Formula & Symmetry & Method & Predicted band gap with spin-orbit coupling [eV] \\
\hline
Y$_2$Mg$_4$IrPt & Amm2 & ML-r²SCAN & 0.00 \\
NbO$_2$F & Cc & ML-r²SCAN & 2.78 \\
CuAuSi$_2$Se$_4$ & Fmm2 & ML-r2SCAN+rVV10 & 0.87 \\
Rb$_3$K$_3$MgCl$_8$ & R$\bar{3}$m & ML-r2SCAN+rVV10 & 5.32 \\